{"formula": "a-Te0.79La0.21Ox", "xc": "ML-r2SCAN meta-GGA", "remark": "a learned potential made the glass", "ΔEf [eV per atom]": -1.85}